Calculated results with some random noise added

polar orthorhombic HfO2, N atom occupying an O site paired with Sr in place of one Hf atom by approximate HSE06 (remark: the host may rearrange around N_O–Sr_Hf(+3)) -> binding energy associated with N_O(+3) + Sr_Hf(0) → N_O–Sr_Hf(+3) 2.23 eV
hexagonal GaN, C on N's site next to F on N's site by approximate HSE06 -> binding energy (positive if they attract) (C_N(-1) + F_N(+2) → C_N–F_N(+1)) 1.26 eV
GeO2 (P3121), Ga interstitial, q = +3, α-quartz by approximate HSE06 -> energy barrier for diffusion (excluding formation) (along [0 0 1]) 0.64 eV
diamond cubic Si, single S atom replacing Si adjacent to one N atom in place of a host Si atom by approximate HSE06 -> neutral binding energy 2.68 eV
BN (F-43m), aluminum migration by the interstitial mechanism, zinc-blende, charge +3 by approximate r2SCAN -> diffusion barrier (in all three dimensions) 2.51 eV
In2O3 (Ia-3), migration of interstitial bromine, bixbyite, charge -1 by approximate r2SCAN (remark: In r2SCAN a form with the displaced host atom further from the guest, or the host further rearranged, lies up to 0.3 eV below the lowest compact form) -> diffusion barrier (in all three dimensions) 2.03 eV
θ-Al2O3, nearest-neighbor pair of Si in place of one Al atom and Hf substituting for Al by approximate HSE06 -> defect-pair binding energy for Hf_Al(-1) + Si_Al(-1) → Hf_Al–Si_Al(-2) 1.24 eV
β-Ga2O3, Sn on Ga's site next to Zn on Ga's site by approximate HSE06 -> transition level above valence band (+2/+1) 0.48 eV
Hf0.5Zr0.5O2 in hafnia's polar orthorhombic form, with Hf and Zr in alternate (001) planes, complex of a single O vacancy and an extra H atom between lattice sites at nearest-neighbour separation by approximate HSE06 -> transition level above valence band (-1/-2) 5.41 eV
wurtzite BeO (P63mc), nearest-neighbor pair of a Be vacancy and a vacant Be site by approximate HSE06 (remark: v_Be–v_Be(-3) may not be converged; v_Be–v_Be can rearrange into a lower defect) -> charge-conserving binding energy for v_Be(-2) + v_Be(-1) → v_Be–v_Be(-3) -0.67 eV
zinc-blende GaAs, Ga replacing an As atom beside Be on the Ga site by approximate HSE06 -> neutral binding energy 1 eV
α-quartz SiO2, C at an O site next to an extra, interstitial Cu atom by approximate HSE06 -> 0/-1 level, VBM-referenced 5.21 eV